Properties predicted by machine learning (not first-principles results)

compound, space group, theory, estimated energy band gap [eV]
tetragonal Sn4Mg3RhLa2, #115, ML-r²SCAN, 0.00
tetragonal Pt2Pd18NiCu2Fe4, #99, ML-r²SCAN, 0.00